BaFeRhSi [R3m, #160] by ML-DFT (r2SCAN) → A<sub>U</sub> 6
Mg4CdS5 [C2221] by ML-DFT (r2SCAN) → A<sub>U</sub> 0.5
Ba<sub>4</sub>Ga<sub>2</sub>S<sub>8</sub>Sb<sub>16</sub>Se<sub>3</sub> [I-4, #82] by ML-r²SCAN+rVV10 → A<sub>U</sub> 0.7
AgAuHfZn [F-43m, #216] by ML-DFT (r2SCAN) → A<sub>U</sub> 10
Cu<sub>24</sub>Ge<sub>7</sub>Te [Imm2, #44] by ML-DFT (r2SCAN) → A<sub>U</sub> 0.21
Co<sub>5</sub>MgSe<sub>8</sub> [F-43m, #216] by ML-DFT (r2SCAN) → A<sub>U</sub> 0.17
La2NiIr2 [Immm] by ML-DFT (r2SCAN) → A<sub>U</sub> 2.4
AuPtSY [Amm2, #38] by ML-DFT (r2SCAN) → A<sub>U</sub> 1.6
MnVPO6 [P-31c] by ML-r²SCAN+U → A<sub>U</sub> 1.1
O<sub>9</sub>ScSr<sub>3</sub>Zr<sub>2</sub> [P-3m1, #164] by ML-DFT (r2SCAN) → A<sub>U</sub> 0.09
Al<sub>2</sub>Ba<sub>3</sub>MgSn [Imm2, #44] by ML-DFT (r2SCAN) → A<sub>U</sub> 0.6
C<sub>15</sub>CsNO<sub>4</sub>Rb<sub>10</sub> [P2<sub>1</sub>, #4] by ML-r²SCAN+rVV10 → A<sub>U</sub> 0.4
NPt<sub>4</sub>Si<sub>3</sub> [R3, #146] by ML-DFT (r2SCAN) → A<sub>U</sub> 0.5
Ba8GaPb2 [C2/m] by ML-DFT (r2SCAN) → A<sub>U</sub> 0.7
AsCCr<sub>2</sub> [Pmm2, #25] by ML-DFT (r2SCAN) → A<sub>U</sub> 0.20
La<sub>3</sub>N<sub>6</sub>V<sub>2</sub> [I4/mmm, #139] by ML-DFT (r2SCAN) → A<sub>U</sub> 0.3
CoCr<sub>4</sub>Y<sub>5</sub> [P4/mmm, #123] by ML-DFT (r2SCAN) → A<sub>U</sub> 0.16
CaFe2In [Pmma] by ML-DFT (r2SCAN) → A<sub>U</sub> 1.0
MnCo2TeO6 [R3] by ML-r²SCAN+U → A<sub>U</sub> 0.25
Ru<sub>3</sub>Sc<sub>2</sub>Ta [P4/mmm, #123] by ML-DFT (r2SCAN) → A<sub>U</sub> 0.4
Ta12VCu2IrRh2 [Immm] by ML-DFT (r2SCAN) → A<sub>U</sub> 0.12
Ca5(PO4)3Cl [P63/m] by ML-DFT (r2SCAN) → A<sub>U</sub> 0.11
Sr6CuPt2Au [R3] by ML-DFT (r2SCAN) → A<sub>U</sub> 0.17
AsMg<sub>5</sub> [Amm2, #38] by ML-DFT (r2SCAN) → A<sub>U</sub> 1.1
AgS<sub>4</sub>V<sub>2</sub> [C2/m, #12] by ML-DFT (r2SCAN) → A<sub>U</sub> 4
AcGeNi [P4/nmm, #129] by ML-DFT (r2SCAN) → A<sub>U</sub> 1.6
Sc6PdPt2Cu [R3] by ML-DFT (r2SCAN) → A<sub>U</sub> 0.26
Ni<sub>2</sub>Pt<sub>2</sub>Rh [C2/m, #12] by ML-DFT (r2SCAN) → A<sub>U</sub> 0.6
Ca<sub>6</sub>InLu<sub>5</sub>Sr<sub>3</sub>Zr<sub>4</sub> [P6<sub>3</sub>/mmc, #194] by ML-DFT (r2SCAN) → A<sub>U</sub> 0.23
Tb3AlN2 [P63/mmc] by ML-DFT (r2SCAN) → A<sub>U</sub> 0.05
cubic B<sub>7</sub>ClNi<sub>3</sub>O<sub>13</sub> boracite by ML-r²SCAN+U → A<sub>U</sub> 0.22
Al<sub>4</sub>CuO<sub>8</sub>Pt [R3m, #160] by ML-r²SCAN+U → A<sub>U</sub> 1.7